Surrogate-model predictions

α-Al2O3, C in interstitial configuration in the 0 charge state by ML-r2SCAN -> activation energy for migration 2.94 eV